# Output of a DFT surrogate

crystal & functional & remark & ΔVT [V] \\
\hline
a-SiO2/(Pr,Cs)Ox/a-HfO2 (Pr:Cs = 75:25 in the interlayer) & ML-DFT-r2SCAN & a learned potential made the glass; this method failed a lab check; the HfO2 is largely crystalline & -0.929 \\
amorphous SiO2/HfO2 with an oxide layer of 50% Ca and 50% Tm & ML-DFT-r2SCAN & a learned potential made the glass; this method failed a lab check; the HfO2 is largely crystalline & -0.597 \\
a-SiO2/(Ce,La)Ox/a-HfO2 (Ce:La = 50:50 in the interlayer) & ML-DFT-r2SCAN & a learned potential made the glass; this method failed a lab check; the HfO2 is largely crystalline & -0.541 \\
amorphous SiO2/HfO2 with an oxide layer of 75% Pm and 25% Mo & ML-DFT-r2SCAN & a learned potential made the glass; this method failed a lab check; the HfO2 is largely crystalline & -0.423 \\
a-SiO2/(Lu,La)Ox/a-HfO2 (Lu:La = 75:25 in the interlayer) & ML-DFT-r2SCAN & a learned potential made the glass; this method failed a lab check; the HfO2 is largely crystalline & -0.348 \\
a-SiO2/(La,Nd)Ox/a-HfO2 (La:Nd = 75:25 in the interlayer) & ML-DFT-r2SCAN & a learned potential made the glass; this method failed a lab check; the HfO2 is largely crystalline & -0.631 \\
a-SiO2/(Na,Mg)Ox/a-HfO2 (Na:Mg = 75:25 in the interlayer) & ML-DFT-r2SCAN & a learned potential made the glass; this method failed a lab check; the HfO2 is largely crystalline & -1.325 \\
amorphous SiO2/HfO2 with an oxide layer of 50% B and 50% P & ML-DFT-r2SCAN & a learned potential made the glass; this method failed a lab check; the HfO2 is largely crystalline & -0.355 \\